Compound & Space group & System & Functional & Remark & Result \\
\hline
YIn3Ga2P6 & P1 & - & ML-HSEsol & - & electronic dielectric constant 9 \\
Sc2NbS & Cmcm & (100) surface & ML-r²SCAN & - & work function Φ 3.2 eV \\
Ca$_3$PN (110) [Pm$\bar{3}$m] grown on FeSi (100) [P2$_1$3] & - & - & ML-r2SCAN+rVV10 with HSE06 band edges & - & hole barrier from Ca$_3$PN into FeSi 0.4 eV \\
Fe2Co5Ga & P4/mmm & (101) surface & ML-r²SCAN & - & work function Φ 4.4 eV \\
(111)-oriented cubic Zn surface & Im$\bar{3}$m, #229 & - & ML-r²SCAN & - & work function Φ 4.2 eV \\
B3AsN2 & P3m1 & - & ML-r²SCAN & - & estimated energy band gap 1.6 eV \\
(100)-oriented monoclinic SnIn$_2$Ba$_8$ surface & C2/m, #12 & - & ML-r²SCAN & - & *H$_2$O adsorption energy ΔE from r2SCAN -0.8 eV \\
orthorhombic C$_7$HN & Pnma, #62 & Mg substituting for C ($\mathrm{Mg_{C}}$) & ML-HSE06 & further charges may be stable & (0/-) CTL above the VBM 0.9 eV \\
Bi(0001) on ZrO2(001) (tetragonal zirconia structure) & - & - & ML-r2SCAN+rVV10 & this method failed a lab check & work of separation W$_{sep}$ 0.4 J m⁻² \\
Tb6FeTe2 & P-62m & - & ML-r²SCAN & - & bulk modulus B 59 GPa \\
H dissolved in Mo at 550 K & - & - & ML-r²SCAN & - & free energy change per solute atom on segregation from the bulk to grain boundaries -0.9 eV \\
Ti$_2$AlN (0001) [P6$_3$/mmc] on a Li$_3$As (10$\bar{1}$0) [P6$_3$/mmc] substrate & - & - & ML-r2SCAN+rVV10 with HSE06 band edges & this method failed a lab check & electron injection barrier -0.3 eV \\
(120)-oriented orthorhombic MnAg$_2$SiSe$_4$ surface & Pmn2$_1$, #31 & from the bulk band edges & ML-r²SCAN & - & valence band maximum below the vacuum level 5.5 eV \\
PbF$_4$ (001) [I4/mmm] covered by BaO (100) [Fm$\bar{3}$m] & - & - & ML-r2SCAN+rVV10 & this method failed a lab check & work of separation W$_{sep}$ 1.2 J m⁻² \\
tetragonal GaPd$_2$Au$_2$ & P4/mbm, #127 & - & ML-r²SCAN & - & G-modulus 30 GPa \\
ScHfZrAl & Pmmm & - & ML-r²SCAN & - & electron-phonon resistivity at 300 K 49 μΩ·cm \\